Estimated by a model fitted to DFT

1. rhombohedral LaAlO₃, Be–Ni defect pair (Be_Al–Niᵢ): ML-predicted HSE06 (remark: shallow levels aren't counted) (0/1+) charge transition level above the VBM 2.54 eV
2. monoclinic ZrO₂, Ge–Mn defect pair (GeZr–MnZr): surrogate HSE06 (remark: shallow levels aren't counted) (1+/2+) charge transition level above the VBM 0.56 eV
3. zincblende GaAs (F4̄3m), Ga–F defect pair (Ga_As–Fᵢ): ML-predicted HSE06 (remark: shallow levels aren't counted) (1-/0) charge transition level above the VBM 0.39 eV
4. cuprite (Cu₂O), vacancy–F defect pair (V_Cu–Fᵢ): ML-HSE06 (remark: shallow levels aren't counted) (2-/1-) charge transition level above the VBM 1.52 eV
5. 4H-SiC (P63mc), N on Si's site next to Nb on Si's site: ML-HSE06 (remark: shallow levels aren't counted) (1-/0) charge transition level above the VBM 2.52 eV
6. β-Si₃N₄, Ag–C defect pair (AgSi–CN): ML-predicted HSE06 (remark: shallow levels aren't counted) (0/1+) charge transition level above the VBM 0.98 eV
7. wurtzite AlN, Sn–vacancy defect pair (SnAl–VN): ML-estimated HSE06 (remark: shallow levels aren't counted) (1+/2+) charge transition level above the VBM 2.93 eV
8. h-BN (P6₃/mmc), As–Be defect pair (AsN–BeB): ML-predicted HSE06 (remark: shallow levels aren't counted) (0/1+) charge transition level above the VBM 1.8 eV